Estimated by a model fitted to DFT

| formula | symmetry | case | functional | remark | result |
|---|---|---|---|---|---|
| alpha-Al2O3 | - | complex of a molybdenum atom occupying an aluminum site and molybdenum at an aluminum site | ML-HSE06 | shallow levels aren't counted | (+4/+3) level measured from the valence band maximum 1.84 eV |
| HfO2 | Pca21 | complex of a lutetium atom occupying a hafnium site and a fluorine atom at an interstitial site | estimated HSE06 | shallow levels aren't counted | transition level above valence band (-1/-2) 1.42 eV |
| 4H-SiC | P63mc | C_i defect as a nearest neighbour of the Sn_C substitutional defect | surrogate HSE06 | - | binding energy (positive if they attract) (Sn_C(0) + C_i(-2) → Sn_C–C_i(-2)) 0.53 eV |